Machine-learning estimates, not calculations

Calculations on F on O's site next to interstitial Cl in monoclinic ZrO2 (space group P21/c) with ML-predicted HSE06 yield a binding energy (energy cost of separating the pair) for (F_{O}–Cl_{i})⁺² formed from F_{O}⁺¹ + Cl_{i}⁺¹ of -0.02 eV.
With surrogate HSE06, we obtain for Ag on Si's site next to Pd on Si's site in diamond cubic Si (space group Fd-3m) (remark: shallow levels aren't counted) a (0/-1) CTL above the VBM of 0.62 eV.